Machine-learning estimates, not calculations

orthorhombic Ni₂Si (100) on a monoclinic ZrS₃ (001) substrate by ML-r²SCAN+rVV10 (remark: this method failed a lab check: work of separation) → ideal work of separation 1.49 J/m²
Fd-3m Ti2C(100) on Pm-3m TmMg(100) by ML-r²SCAN+rVV10 → ideal work of separation 2.43 J/m²
V(110) on GeO2(110) (rutile structure) by ML-r²SCAN+rVV10 (remark: this method failed a lab check: a work of adhesion's change between two substrates) → ideal work of separation 3.12 J/m²
orthorhombic InPO₄ (011) on a hexagonal GaN (112̄0) substrate by ML-r²SCAN+rVV10 → ideal work of separation 1.11 J/m²
Cu (111) coating on Mo-terminated CuAl2-type Mo₂B (001) by ML-r²SCAN+rVV10 (remark: this method has passed no lab check, and failed one on pairs that react) → ideal work of separation 4.02 J/m²
orthorhombic NiB (010) on a hexagonal CdBr₂ (0001) [4H polytype] substrate by ML-r²SCAN+rVV10 (remark: this method failed a lab check: work of separation) → ideal work of separation 0.3 J/m²
rhombohedral Sr₃P₂O₈ (0001) on a trigonal Mg₄Nb₂O₉ (0001) substrate by ML-r²SCAN+rVV10 → ideal work of separation 2 J/m²
hexagonal Ti (0001) on a trigonal CaMg₂Sb₂ (0001) substrate by ML-r²SCAN+rVV10 (remark: this method failed a lab check: work of separation) → ideal work of separation 1.98 J/m²
cubic Fe₃Al (111) on a monoclinic BaBiO₃ (111) substrate by ML-r²SCAN+rVV10 (remark: this method failed a lab check: work of separation) → ideal work of separation 2.96 J/m²
hexagonal YGa₂ (0001) on an orthorhombic K₂SO₄ (001) substrate by ML-r²SCAN+rVV10 (remark: this method failed a lab check: work of separation) → ideal work of separation 0.65 J/m²
Pt (111) coating on olivine-type BeAl₂O₄ (100) by ML-r²SCAN+rVV10 (remark: this method failed a lab check: a work of adhesion's change between two substrates) → ideal work of separation 1.54 J/m²
hexagonal CuS (0001) on a tetragonal Nb₃B₂ (100) substrate by ML-r²SCAN+rVV10 → ideal work of separation 4.16 J/m²